Estimates from a network trained on simulations (not simulated directly).

[ML-r2SCAN meta-GGA] trigonal Rb₁₀Ca₁₁Mg₁₁Cd₄ in P-3m1: G-modulus = 6.4 GPa
[ML-r2SCAN meta-GGA] orthorhombic TlCuPu₂S₄ in Cmcm: G-modulus = 27.6 GPa
[ML-r2SCAN meta-GGA] triclinic Sc₃AlInGa in P1: G-modulus = 42.5 GPa
[ML-r2SCAN meta-GGA] cubic AlCu₅ in F-43m: G-modulus = 48.9 GPa
[ML-r2SCAN meta-GGA] trigonal ZnBeSiC₂ in P3m1: G-modulus = 133 GPa
[ML-r²SCAN+rVV10] RbErTe2 in R-3m: G-modulus = 20.2 GPa
[ML-r2SCAN meta-GGA] Sr2Ti3Co3Sn9Au2 in Pnma: G-modulus = 44.9 GPa
[ML-r2SCAN meta-GGA] CaMg3GeN4 in I41/a: G-modulus = 73 GPa
[ML-r2SCAN meta-GGA] TaRh2Pt in P4/mmm: G-modulus = 152 GPa
[ML-r2SCAN meta-GGA] tetragonal Nb₆PdC₅ in P4/mmm: G-modulus = 127 GPa
[ML-r²SCAN+rVV10] InGe2Sb in P-62m: G-modulus = 27.9 GPa
[ML-r²SCAN+rVV10] HfPo2 in P-3m1: G-modulus = 18.5 GPa